the cubic C (111)/CuInSe<sub>2</sub> (101) interface was studied in ML-r²SCAN+rVV10, where its potential step due to the interface dipole equals 0.50 eV.

the Sc<sub>2</sub>Se<sub>3</sub> (001)/ScAlN<sub>2</sub> (100) [wurtzite (11-20)] interface, lattice match 2 was studied in ML-r²SCAN+rVV10, where its potential step due to the interface dipole equals 0.95 eV.

the hexagonal MoTe<sub>2</sub> (0001)/ZnO (11-20) interface was studied in ML-r²SCAN+rVV10, where its potential step due to the interface dipole equals -0.55 eV.

Within ML-r²SCAN+rVV10, the Nb<sub>3</sub>B<sub>2</sub> (100)/CdP<sub>2</sub> (010) interface is found to have a potential step due to the interface dipole of -0.36 eV.

Within ML-r²SCAN+rVV10, the SnTe (110)/HfS<sub>3</sub> (001) interface is found to have a potential step due to the interface dipole of -0.26 eV.

the Cu<sub>2</sub>HgGeS<sub>4</sub> (110)/Rb<sub>2</sub>PtC<sub>2</sub> (10-10) interface was studied in ML-r²SCAN+rVV10, where its potential step due to the interface dipole equals 3.07 eV.

the Ti<sub>3</sub>Se<sub>4</sub> (10-10)/OsSb<sub>2</sub> (110) interface was studied in ML-r²SCAN+rVV10, where its potential step due to the interface dipole equals -0.82 eV.

the ZrN (100)/Ba<sub>3</sub>As<sub>14</sub> (001) interface was studied in ML-r²SCAN+rVV10, where its potential step due to the interface dipole equals -2.67 eV.

Within ML-r²SCAN+rVV10, orthorhombic Ag₂BaSnSe₄(001) on cubic SnF₃(100) is found to have a potential step due to the interface dipole of -0.33 eV.

Within ML-r²SCAN+rVV10, I-42d AgAlTe2(101) on P-3m1 AgScSe2(10-10) is found to have a potential step due to the interface dipole of -0.22 eV.

Within ML-r²SCAN+rVV10, the SnO<sub>2</sub> (100)/BaGeF<sub>6</sub> (11-20) interface is found to have a potential step due to the interface dipole of 0.95 eV.

the PbS (100)/Sr<sub>2</sub>PdO<sub>3</sub> (001) interface was studied in ML-r²SCAN+rVV10, where its potential step due to the interface dipole equals 1.39 eV.

Within ML-r²SCAN+rVV10, the TaIr<sub>3</sub> (110)/Mg<sub>4</sub>Nb<sub>2</sub>O<sub>9</sub> (0001) interface is found to have a potential step due to the interface dipole of 2.30 eV.

Within ML-r²SCAN+rVV10, the Rb<sub>2</sub>CaH<sub>4</sub> (001)/RbDyS<sub>2</sub> (10-14) interface is found to have a potential step due to the interface dipole of -1.33 eV.

Within ML-r²SCAN+rVV10, the Ba<sub>3</sub>P<sub>14</sub> (010)/TiPtGe (110) interface is found to have a potential step due to the interface dipole of -0.03 eV.

Within ML-r²SCAN+rVV10, the ScF<sub>3</sub> (110)/SrS (100) interface is found to have a potential step due to the interface dipole of 2.28 eV.